Estimated by a model fitted to DFT

Crystal  Space group  System  Method  Remark  Transition level above valence band (+2/0) [eV]
beta-Si3N4  P63/m  Se on N's site next to Si on N's site  ML-predicted HSE06 hybrid DFT  shallow levels aren't counted  2.62